These calculated values have been blurred a little, so none is exact

At the approximate HSE level, the complex formed by an Y dopant on a La site and a vacant O site (YLa–VO) in hexagonal lanthanum oxide shows a binding energy (positive if they attract) (Y_La(0) + v_O(-2) → Y_La–v_O(-2)) of 0.2 eV. According to approximate HSE, the complex formed by a F dopant on an O site and a Sr dopant on a Hf site (FO–SrHf) in baddeleyite-type hafnium oxide (remark: the host may rearrange around F_O–Sr_Hf(+2); a lower state of F_O–Sr_Hf(+2) may be missing; the host may rearrange around Sr_Hf(+1)) has a binding energy (positive if they attract) (F_O(+1) + Sr_Hf(+1) → F_O–Sr_Hf(+2)) of 0.27 eV. At the approximate HSE level, the complex formed by a Cl dopant on an O site and a Ga dopant on a Zr site (ClO–GaZr) in baddeleyite (zirconia) shows a binding energy (positive if they attract) (between neutral defects) of 5.91 eV. At the approximate HSE level, the complex formed by an Al dopant on a Ga site and a Ti dopant on a Ga site (AlGa–TiGa) in beta-gallium oxide shows a binding energy (positive if they attract) (Fermi level at the conduction band's bottom) of -0.13 eV. According to approximate HSE, the complex formed by a C dopant on an O site and interstitial K (C_O–K_i) in α-quartz silica (remark: C_O–K_i(+2) may not be converged) has a binding energy (positive if they attract) (C_O(+1) + K_i(+1) → C_O–K_i(+2)) of 0.11 eV. At the approximate HSE level, In on Si's site next to Te on Si's site in diamond cubic Si (Fd-3m) shows a binding energy (positive if they attract) (Fermi level at the valence band's top) of 1.15 eV. According to approximate HSE, the complex formed by a Si dopant on an Al site and an O self-interstitial (Si_Al–O_i) in α-alumina (R-3c) (remark: the host may rearrange around O_i(+2)) has a binding energy (positive if they attract) (Fermi level at the valence band's top) of -0.45 eV. According to approximate HSE, the complex formed by a Ge dopant on an Al site and interstitial H (Ge_Al–H_i) in w-aluminum nitride has a binding energy (positive if they attract) (Ge_Al(+1) + H_i(+1) → Ge_Al–H_i(+2)) of 0.05 eV.